ML-r²SCAN predicts that the (110) Li<sub>2</sub>MgSiSe<sub>4</sub> surface (Pmn2<sub>1</sub>) has an azimuthally averaged tensile surface stress of 0.0 N/m.